InGa4Sb5 (space group P3) was studied in ML-r2SCAN+rVV10 and r2SCAN, where its size of hydrostatic d equals 0.4 pC/N.
Within ML-r2SCAN+U and PBEsol+U, PtNSbO6 (space group P42nm) is found to have a size of hydrostatic d of 0.3 pC/N.
Within ML-r2SCAN+rVV10 and r2SCAN, ZnCdSO (space group No. 122) is found to have a size of hydrostatic d of 0.0 pC/N.
Within ML-r2SCAN meta-GGA, K2Pb2IClO12 (space group P1) is found to have a size of hydrostatic d of 4.8 pC/N.
Rh₂GeS₅ (space group No. 5) was studied in ML-r2SCAN+rVV10 and r2SCAN, where its size of hydrostatic d equals 1.7 pC/N.
Within ML-r2SCAN meta-GGA, Be₂CdS₃ (space group No. 43) is found to have a size of hydrostatic d of 0.3 pC/N.
Cu₂MgSnTe₄ (space group No. 121) was studied in ML-r2SCAN+rVV10 and r2SCAN, where its size of hydrostatic d equals 0.0 pC/N.
HgMgS₂ (space group No. 122) was studied in ML-r2SCAN+rVV10 and r2SCAN, where its size of hydrostatic d equals 0.1 pC/N.
Within ML-r2SCAN+rVV10 and r2SCAN, Au₂SiS₃ (space group No. 36) is found to have a size of hydrostatic d of 2.5 pC/N.
Within ML-r2SCAN meta-GGA, Cu₂CdGeTeS₃ (space group No. 8) is found to have a size of hydrostatic d of 0.9 pC/N.
Within ML-r2SCAN meta-GGA, Al₅P₃Se₃ (space group No. 25) is found to have a size of hydrostatic d of 0.6 pC/N.
Within ML-r2SCAN meta-GGA, Zn₂GeSiP₄ (space group No. 82) is found to have a size of hydrostatic d of 0.0 pC/N.